Machine-learning estimates, not calculations

Q: What does ML-estimated r2SCAN+rVV10 give for the cubic LaMg (100)/hexagonal Co (101̄0) interface?
A: The ideal work of separation is 3.48 J/m2.